{"compound": "single-layer Sb2Te3 supported on ZrSiSe", "method": "ML-r2SCAN+rVV10", "work of adhesion W_adh for rigid separation [J m-2]": 0.31}